Machine-learning estimates for real and hypothetical materials (not simulated directly):

With ML-r²SCAN, we obtain for PdSiSe (space group No. 29) an ε$_2$ at 0.75 eV excluding the intraband (Drude) term of 4.55.

Calculations on MgHfSc$_2$ intermetallic (space group No. 225) with ML-r²SCAN yield an ε$_2$ at 0.75 eV excluding the intraband (Drude) term of 52.

Calculations on LaTiPtZn (space group Amm2) with ML-r²SCAN yield an ε$_2$ at 0.75 eV excluding the intraband (Drude) term of 56.

With ML-r²SCAN, we obtain for Zr$_2$TcTl intermetallic (space group No. 225) an ε$_2$ at 0.75 eV excluding the intraband (Drude) term of 45.8.